Surrogate-model predictions for possibly hypothetical materials (not first-principles results).

Crystal	Space group	Case	Functional	Remark	Result
Ca₃Pt₂B₂N₃	I4/mmm, #139	-	ML-r2SCAN	-	mean linear CTE at room temperature 10.1 ppm/K
Ca₂Mo₂N₅	Pmm2, #25	-	ML-r2SCAN	-	ωp 2.30 eV
Ag2O(SeO3)2	Pba2	N on O's site	ML-r2SCAN+rVV10 with HSE06 band edges	further charges may be stable	(0/−) acceptor level above the valence band 1.59 eV
Ir₂FeBr₁₀ (2L)	-	-	ML-r2SCAN+rVV10	this method failed a lab check	separation energy per unit area 0.246 J/m²
RhNi₆Cu	P6̄m2, #187	-	ML-r2SCAN	-	formation enthalpy 0.06 eV per atom
In₀.₇₅Al₀.₂₅As₀.₃₁₂₅P₀.₁₂₅Sb₀.₅₆₂₅–HgMgTe (31.25% Hg) heterointerface, strained to Cd₀.₅Mg₀.₅Te (001)	-	-	ML-HSE06 + spin-orbit coupling	this method failed a lab check	Ec(Hg₀.₃₁₂₅Mg₀.₆₈₇₅Te) - Ec(In₀.₇₅Al₀.₂₅As₀.₃₁₂₅P₀.₁₂₅Sb₀.₅₆₂₅) 0.61 eV
ZrSi₂Pt₂Br (1 0 1)	P4₂/mcm, #132	-	ML-r2SCAN	-	electron work function 4.68 eV
film of Al(111) [Fm3̄m] on CuScO₂(101̄0) [P6₃/mmc]	-	-	ML-r2SCAN+rVV10 with HSE06 band edges	this method failed a lab check	n-type barrier height 1.39 eV
Sr₄TiMo₃O₁₂	P2/m, #10	-	ML-r2SCAN	-	optical permittivity ε_opt 8.3
film of WC(101̄0) [P6̄m2] on YScO₃(001) [Pnma]	-	-	ML-r2SCAN+rVV10 with HSE06 band edges	this method failed a lab check	n-type barrier height 3.00 eV
Ag₂MoSe₄	I4̄2m, #121	-	ML-r2SCAN and r2SCAN+rVV10	-	low-frequency dielectric constant 8.5
AgGaO₂	P6₃/mmc, #194	-	ML-r2SCAN	-	G 47.9 GPa